Surrogate-model predictions

HfZrO4 in Pc, nearest-neighbour configuration of As substituting for Zr and Ti occupying one Hf site, an ordered alloy by estimated HSE06 => equilibrium binding energy at the host's own trapped hole's level 0.2 eV
baddeleyite-type HfO2, single Br atom replacing O with Ta occupying one Hf site as its nearest neighbour by estimated HSE06 => pair binding energy (Br_O(0) + Ta_Hf(-1) → Br_O–Ta_Hf(-1)) 0.83 eV
β-Si3N4, Nb_Si-Sn_Si pair by estimated HSE06 => binding energy (Fermi level at the conduction band's bottom) -0.39 eV
4H-SiC, N_Si substitution paired with an extra, interstitial manganese atom by estimated HSE06 => binding energy (positive if they attract) (N_Si(-1) + Mn_i(0) → N_Si–Mn_i(-1)) 2.28 eV
wurtzite AlN, O atom at an interstitial site beside Ca at an Al site by estimated HSE06 => binding energy (positive if they attract) (Ca_Al(-1) + O_i(-2) → Ca_Al–O_i(-3)) -0.41 eV
zinc-blende ZnSe in F-43m, Nb on Zn's site next to interstitial Co by surrogate HSE06 => binding energy of the neutral pair 0.91 eV
2H-WSe2, nearest-neighbor pair of Ti on the W site and Si substituting for Se by ML-predicted HSE06 => association energy for Si_Se(0) + Ti_W(0) → Si_Se–Ti_W(0) 0.38 eV
diamond, Bi_C-Ge_C complex by ML-predicted HSE06 => binding energy when E_F lies at the conduction band's bottom -1.34 eV
wurtzite GaN, La on Ga's site next to interstitial N by ML-predicted HSE06 => complex binding energy, La_Ga(0) + N_i(+1) → La_Ga–N_i(+1) -0.01 eV
tetragonal SrTiO3, Zr substituting for Sr next to a H interstitial by surrogate HSE06 => energy lowering upon pairing, Zr_Sr(0) + H_i(+1) → Zr_Sr–H_i(+1) 0.26 eV
tetragonal SnO, Y occupying one Sn site paired with a single Nb atom replacing Sn at nearest-neighbour distance by estimated HSE06 => binding energy with the Fermi level at mid-gap -0.16 eV
CuAu-I ordered InGaAs2 in P-4m2, Ca on In's site next to K on Ga's site, an ordered alloy by surrogate HSE06 => binding energy of the neutral pair 0.35 eV
ZrSiO4 in I41/amd, Cl on O's site next to S on O's site by ML-estimated HSE06 => fixed-charge binding energy for Cl_O(+1) + S_O(0) → Cl_O–S_O(+1) 0.29 eV
alpha-Ge, complex of substitutional In on the Ge sublattice and a Be atom at an interstitial site by ML-estimated HSE06 => binding energy for In_Ge(-1) + Be_i(+2) → In_Ge–Be_i(+1) 0.86 eV
bixbyite In2O3, one O atom in an interstitial position paired with the Nb-on-In substitution at nearest-neighbour distance by surrogate HSE06 => binding energy for E_F pinned at the host's own trapped hole's level -0.83 eV
diamond cubic Si in Fd-3m, extra Fe atom between lattice sites paired with Fe substituting for Si at nearest-neighbour distance by ML-predicted HSE06 => neutral complex dissociation energy 0.51 eV
α-quartz SiO2, nearest-neighbour configuration of one Zr atom in place of a host Si atom and Si at an interstitial site by ML-predicted HSE06 => charge-conserving binding energy for Zr_Si(-1) + Si_i(-1) → Zr_Si–Si_i(-2) 0.81 eV
quartz-type GeO2, substitutional Cu on the Ge sublattice beside B at a Ge site by estimated HSE06 => association energy for B_Ge(-1) + Cu_Ge(-2) → B_Ge–Cu_Ge(-3) -0.62 eV
cuprite Cu2O, nearest-neighbor pair of an extra, interstitial nickel atom and sulfur substituting for oxygen by ML-estimated HSE06 => reaction energy gain for S_O(0) + Ni_i(0) → S_O–Ni_i(0) 0.13 eV
beta-Ga2O3 in C2/m, substitutional beryllium on the gallium sublattice paired with a Cr_i interstitial by surrogate HSE06 => energy gain upon Be_Ga(-1) + Cr_i(+3) → Be_Ga–Cr_i(+2) 2.25 eV
bixbyite Sc2O3, C on Sc's site next to N on O's site by ML-HSE06 => charge-conserving binding energy for C_Sc(+1) + N_O(+1) → C_Sc–N_O(+2) 1.79 eV
monoclinic ZrO2 in P21/c, nearest-neighbour configuration of an extra C atom between lattice sites and the Si_Zr substitutional defect by estimated HSE06 => binding energy at E_F = the host's own trapped hole's level 1.39 eV
HfSiO4 in I41/amd, Te at an O site beside Hf in place of one Si atom by surrogate HSE06 => binding energy associated with Hf_Si(0) + Te_O(+2) → Hf_Si–Te_O(+2) 1.51 eV
zinc-blende ZnS in F-43m, interstitial Fe next to interstitial Na by ML-predicted HSE06 => binding energy with the Fermi level at the conduction band's bottom 0.16 eV
wurtzite BeO, Ca on Be's site next to a vacancy of O by estimated HSE06 => energy lowering upon pairing, Ca_Be(0) + v_O(-1) → Ca_Be–v_O(-1) 3.02 eV
zinc-blende InP in F-43m, 1NN complex of Sc substituting for In with Sn at a site normally held by In by ML-estimated HSE06 => binding energy of the +1 complex -0.01 eV
θ-Al2O3, first-neighbour pair formed by Ga substituting for Al and Ag at a site normally held by Al by ML-predicted HSE06 => neutral binding energy 0.03 eV
wurtzite ZnO in P63mc, Mo on Zn's site next to interstitial Zn by ML-estimated HSE06 => energy gain upon Mo_Zn(+2) + Zn_i(+2) → Mo_Zn–Zn_i(+4) -1.7 eV
crystalline InGaZnO4, with Ga and Zn ordered in rows, Lu at a site normally held by In next to Mg on the In sublattice by ML-predicted HSE06 => complex binding energy with E_F at the conduction band's bottom 0.06 eV
zinc-blende GaAs in F-43m, Hf_Ga substitutional defect immediately neighbouring one H atom in an interstitial position by ML-predicted HSE06 => reaction energy gain for Hf_Ga(+1) + H_i(-1) → Hf_Ga–H_i(0) 0.86 eV
cassiterite (SnO2), V_O vacancy beside Hf replacing a Sn atom by estimated HSE06 => binding energy of the complex formed via Hf_Sn(0) + v_O(+2) → Hf_Sn–v_O(+2) 0.1 eV
SiGe, ordered as zinc blende (the real alloy is random), interstitial Co beside Ga replacing a Si atom by ML-HSE06 => Fermi-level-dependent binding energy at the conduction band's bottom 0.34 eV